Estimates, from a fitted model

ML-estimated volume resistivity [μΩ·cm]:
Ir2Nb: 42.8
Cd2OTi4: 102
CePtIn3.63Zn0.37: 41.4
FeMnP0.87Si0.13: 230
cubic BeGe (#221): 21.2
Ir4Si13Sr3: 113
AuHf6Pd: 81
Ba2In4Mn4Mo: 202
B2CLuYb2: 68
Al4CaGe2Ni: 38.8
C5HfNbTaVZr: 107
BaCr2P2: 113
Ca0.3Pt2.7Pb2: 76
LiPrSi: 137
orthorhombic CeCuIn4 (#63): 35.4
As2Lu6Ru: 138